Surrogate-model predictions

Q: What does surrogate HSE06 give for Ba replacing a Sn atom paired with Hf replacing a Sn atom in rutile SnO2?
A: The binding energy (positive if they attract) (Ba_Sn(-2) + Hf_Sn(0) → Ba_Sn–Hf_Sn(-2)) is 0.27 eV.

Task: estimate the ML-estimated r2SCAN result for Ag(i) [+2] in zinc-blende ZnTe.
Answer: migration barrier 0.38 eV